Predictions of a model fitted to DFT for possibly hypothetical materials

ML-r2SCAN+rVV10 shifted to the HSE06 gap gives C20H12Cl4N2 in P21/c an ideal solar cell efficiency for a 0.5 μm thick absorber with direct absorption only of 6.0 %.
ML-r2SCAN shifted to the HSE06 gap predicts that Ca2BN2H in #62 has an ideal solar cell efficiency for a 0.5 μm thick absorber with direct absorption only of 0.0 %.
ML-r2SCAN shifted to the HSE06 gap gives Na3SbS2O2 in #218 an ideal solar cell efficiency for a 0.5 μm thick absorber with direct absorption only of 0.4 %.
ML-r2SCAN shifted to the HSE06 gap predicts that GdTa4O12 in Pm has an ideal solar cell efficiency for a 0.5 μm thick absorber with direct absorption only of 24.8 %.